Compound  Method  Remark  Electron barrier [eV]
MoS2 monolayer–amorphous Nb0.6Al0.4O2.1 interface  ML-r2SCAN with hybrid band edges  a learned potential made the glass; this method failed a lab check  0.88
amorphous Zr0.6Mg0.4Se1.6 on monolayer WS2  ML-r2SCAN with hybrid band edges  a learned potential made the glass; this method failed a lab check  0.91